# Machine-learning estimates for materials that may not exist (not first-principles results)

Calculations on amorphous Al0.56Si0.44OxNy (N/(N+O) = 0.18) with ML-r²SCAN+rVV10 (remark: a learned potential made the glass) yield a Young's modulus of 136 GPa.
Calculations on CaHf3Ni4 in P6_3/mmc with ML-r²SCAN, quasi-harmonic to first order yield a mean linear thermal expansion at 300 K by r2SCAN of 10.3 10⁻⁶/K.
Calculations on a-SiO2/(Cs,B)O_x/a-HfO2 (Cs:B = 75:25 in the interlayer) with ML-r2SCAN (remark: a learned potential made the glass; this method failed a lab check; the HfO2 is largely crystalline) yield a threshold shift of -1.953 V.
Calculations on Pd(001) on Ca-ended CaTiO3(010) (orthorhombic perovskite structure) with ML-r²SCAN+rVV10 with HSE06 band edges yield an electron barrier of 1.63 eV.
Calculations on interstitial H in Li2InGaS4 in I-4 with ML-HSE06 (remark: further charges may be stable) yield a transition level above valence band (+1/0) of 2.64 eV.
With ML-r²SCAN+rVV10, we obtain for Ba2PrInSe5 in Cmc2_1 (remark: 4f levels left out) an estimated band gap of 1.51 eV.
With ML-r²SCAN+rVV10, we obtain for RbAcSeS in R3m an electron effective mass of 0.57 electron masses.
Calculations on La3Y9Al10Ag4Pd12 in Pm with ML-r2SCAN yield a bulk modulus of 93 GPa.
With ML-HSE06, we obtain for Sc4BiS2 in R-3m an estimated band gap of 0.00 eV.
With ML-r2SCAN, we obtain for Mo3Rh on amorphous ZrO2 with 7 O/nm² between them (remark: a learned potential made the glass) a unrelaxed work of separation of 2.73 J/m².
With ML-r²SCAN+rVV10, we obtain for PdPbNF4 in Immm a formation energy of -1.53 eV per atom.
With ML-HSE06 + SOC, we obtain for In0.0625Al0.9375As0.5625Sb0.4375/In0.1875Al0.25Ga0.5625As, pseudomorphic on AlP(001) (remark: this method failed a lab check) a hole barrier from the first layer into the second of 0.30 eV.